Machine-learning estimates, not calculations

| formula | symmetry | system | method | remark | result |
|---|---|---|---|---|---|
| 4H-SiC | - | nearest-neighbor pair of a Fe atom at an interstitial site and Sb substituting for Si | ML-predicted HSE06 | - | stabilization energy of the pair in Sb_Si(+1) + Fe_i(0) → Sb_Si–Fe_i(+1) 0.07 eV |
| θ-Al2O3 | C2/m | F_O-Nb_Al complex | estimated HSE06 | shallow levels aren't counted | -1/-2 charge-state transition energy above the VBM 6.47 eV |
| HfO2 | P21/c | C migration by the interstitial mechanism, monoclinic, charge 0 | estimated r2SCAN | - | kinetic barrier to long-range diffusion 2.23 eV |
| β-Ga2O3 | - | nearest-neighbor pair of a P atom occupying an O site and Ca at a Ga site | ML-HSE06 | - | defect-pair binding energy for Ca_Ga(-1) + P_O(0) → Ca_Ga–P_O(-1) -0.22 eV |
| zinc-blende ZnS | - | complex of N on the S site and Sb replacing a Zn atom | ML-estimated HSE06 | - | energy released by the reaction N_S(-1) + Sb_Zn(+1) → N_S–Sb_Zn(0) 1.14 eV |
| zinc-blende SiGe | F-43m | As_Si-O_Si pair, an ordered alloy | ML-predicted HSE06 | - | binding energy (positive if they attract) (As_Si(+1) + O_Si(-1) → As_Si–O_Si(0)) 0.61 eV |
| diamond | - | Ge_C substitution next to an O_i interstitial | ML-predicted HSE06 | - | Fermi-level-dependent binding energy at the conduction band's bottom 0.66 eV |
| monoclinic ZrO2 | - | C on Zr's site next to In on Zr's site | estimated HSE06 | shallow levels aren't counted | -3/-5 level, VBM-referenced 4.94 eV |
| silicon | - | Sc_Si-Se_Si complex | surrogate HSE06 | shallow levels aren't counted | transition level for +1/0 relative to the VBM 0.94 eV |
| rutile GeO2 | P42/mnm | complex of gallium substituting for germanium and a chromium atom at an interstitial site | surrogate HSE06 | shallow levels aren't counted | location of ε(+1/0) above the valence band edge 3.05 eV |
| h-BN | - | Co_i defect with Zr substituting for B as its nearest neighbour | estimated HSE06 | - | pair binding energy at total charge 0 2.49 eV |
| ZrSiO4 | I41/amd | one N atom in an interstitial position paired with the B_Si substitutional defect at nearest-neighbour distance | ML-predicted HSE06 | - | binding energy associated with B_Si(0) + N_i(+2) → B_Si–N_i(+2) 2.83 eV |
| rutile SnO2 | - | In at a site normally held by Sn adjacent to the Fe_Sn substitutional defect | ML-estimated HSE06 | - | complex binding energy, Fe_Sn(+1) + In_Sn(-1) → Fe_Sn–In_Sn(0) 0.63 eV |
| cubic BAs | - | tantalum in place of one boron atom beside nitrogen replacing an arsenic atom | ML-HSE06 | - | fixed-charge binding energy for N_As(0) + Ta_B(+2) → N_As–Ta_B(+2) 0.86 eV |
| cubic In2O3 | - | Al_In substitution next to S replacing an O atom | ML-estimated HSE06 | - | binding energy (positive if they attract) (Al_In(0) + S_O(0) → Al_In–S_O(0)) 0.32 eV |
| zinc-blende GaAs | - | substitutional nitrogen on the arsenic sublattice paired with titanium in place of one gallium atom | estimated HSE06 | - | pair binding energy (N_As(0) + Ti_Ga(+1) → N_As–Ti_Ga(+1)) 0.04 eV |
| wurtzite GaN | - | defect pair of fluorine replacing nitrogen and an interstitial vanadium atom | surrogate HSE06 | - | association energy for F_N^0 + vanadium_i^0 → (F_N–vanadium_i)^0 (> 0 is attractive) 1.13 eV |
| zinc-blende ZnTe | - | interstitially diffusing Cu in charge state 0 | ML-estimated r2SCAN | - | hopping barrier for long-range diffusion 0.28 eV |
| wurtzite BeO | - | Pt in interstitial configuration in charge state 0 | estimated r2SCAN | - | migration barrier 1.02 eV |
| AlN | - | -2 state of Te_N + V_N complex, wurtzite | estimated r2SCAN | - | migration barrier 5.05 eV |
| wurtzite ZnO | - | Ti_Zn-Y_Zn pair | surrogate HSE06 | - | neutral binding energy -0.41 eV |
| beta-Si3N4 | - | As_Si-Ti_Si complex | surrogate HSE06 | shallow levels aren't counted | ε(-1/-2) − E_V 4.14 eV |
| HfZrO4 | Pc | Ta substituting for Zr in the first coordination shell of the Ti-on-Zr substitution, an ordered alloy | ML-HSE06 | shallow levels aren't counted | position of the -3/-4 level above the VBM 5.39 eV |
| rutile TiO2 | P42/mnm | Nb occupying one Ti site next to S occupying one O site | estimated HSE06 | - | energy released by the reaction Nb_Ti(+1) + S_O(+2) → Nb_Ti–S_O(+3) -0.13 eV |